ML estimates for real and hypothetical materials (not simulated directly):

According to ML-r2SCAN with HSE06's shift, amorphous Se57Y43 oxide (remark: a learned potential made the glass; this method failed a lab check) has a predicted Tauc gap of 4.79 eV.
According to ML-r2SCAN with HSE06's shift, amorphous aluminum boron barium oxynitride (Al0.6B0.26Ba0.14O0.936N0.329) (remark: a learned potential made the glass; this method failed a lab check) has a predicted Tauc gap of 4.88 eV.